# Output of a DFT surrogate

ML-r²SCAN gives ScMoN2 [Pnma] an estimated energy gap of 0.00 eV.

ML-r²SCAN gives Mg3 Rh15 W3 Y1 [#75] (remark: without LO-TO splitting) a top zone-centre optical mode of 293 cm^-1.

ML-r²SCAN predicts that C$_4$H$_8$N$_2$O$_2$ [#61] has a static relative permittivity of 3.88.

ML-optB86b-vdW gives Ba3La2Bi4 [P-6] a ΔE$_f$ of -1.01 eV/atom.

ML-r²SCAN predicts that a neutral missing sulfur atom ($\mathrm{V_{S}}$) in Fe1 S2 [#205] (S-rich conditions) has a formation energy of 3.36 eV.

ML-r2SCAN+U gives F15 Mn4 Sr1 Tl3 [#10] a hole effective mass of 11.4 mₑ.

ML-r²SCAN gives an IrTe$_2$/AlSb(110) Schottky junction a specific interfacial energy of 0.28 J/m².

ML-r²SCAN predicts that Ge1 Rh1 Sr4 [#124] has an estimated energy gap of 0.00 eV.

ML-r2SCAN with HSE06's shift gives amorphous Al85Ba15 oxide (remark: a learned potential made the glass; this method failed a lab check) an estimated Tauc optical gap of 5.63 eV.

ML-HSE predicts that At3 Mn1 Rh4 Y2 [#160] has an estimated energy gap of 0.00 eV.

an ML model of a learned potential gives a-(La$_2$O$_3$)$_{0.47}$(Sc$_2$O$_3$)$_{0.28}$(Ta$_2$O$_5$)$_{0.25}$ a density ρ of 6.08 g/cm³.

ML-r2SCAN, quasi-harmonic to first order gives Ta2VTe4 [C2/m] a r²SCAN orientation-averaged coefficient of linear thermal expansion at 300 K of 11.4 10⁻⁶/K.